# Predictions of a model fitted to DFT for possibly hypothetical materials (not calculations)

Formula & Space group & Method & C$_{44}$ [GPa] \\
\hline
BaCr$_{2}$O$_{6}$ (barium chromium oxide) & C2/m & ML-r2SCAN+U & 23.7 \\
Ta-W-Mo compound Ta$_{4}$WMo$_{5}$ & P4/mmm & ML-DFT-r2SCAN & 76.8 \\